ML-DFT (r2SCAN) gives a (001)-oriented surface of monoclinic Cs4Mg3ZnAl4Te12 (space group No. 15) a VBM depth below vacuum of 4.63 eV.
ML-DFT (r2SCAN) predicts that a (100)-oriented surface of tetragonal GaAl4N5 (space group No. 119) has a VBM depth below vacuum of 5.68 eV.
ML-r2SCAN with HSE06 band edges predicts that V3Rh on AlSb(110) (remark: this method failed a lab check) has a Schottky barrier Φ_n of 0.91 eV.
ML-DFT-PBEsol predicts that a (110)-oriented surface of cubic CaLaCuGe (space group No. 216) has a specific surface energy of 0.83 J m⁻².
ML-DFT (r2SCAN) predicts that a crystalline Ta3NbN4 gate electrode on a-HfSiO4, interfacial oxygen 7 nm⁻² (remark: a learned potential made the glass) has a rigid work of separation of 2.82 J m⁻².
ML-DFT (r2SCAN) gives a TaCr2/AlAs (001) Schottky contact a specific interfacial energy of 1.35 J m⁻².
ML-DFT (r2SCAN) predicts that rhombohedral TlSbF6 (space group No. 166) has an effective mass of holes of 2.48 m₀.
ML-DFT (r2SCAN) gives a (011)-oriented surface of orthorhombic LaWMo (space group No. 74) a work function of 2.30 eV.
ML-r2SCAN+rVV10 with HSE06 band edges gives the Cu (110) [Fm-3m]/BaSi2O5 (100) [Pnma] interface (remark: this method failed a lab check) a Schottky barrier Φ_n of 2.24 eV.
ML-HSE06 with spin-orbit coupling where it matters, averaged at 300 K, over all directions predicts that tetragonal Cu2MgSiTe4 (space group No. 121) (carriers: holes) has a HSE06 mean hole effective mass m_h* of 0.47 m₀.
ML-DFT (r2SCAN) gives orthorhombic S5O6Ag (space group No. 71) a predicted band gap of 0.13 eV.
ML-DFT (r2SCAN) predicts that a TaB/BP (001) Schottky contact has a specific interfacial energy of 2.35 J m⁻².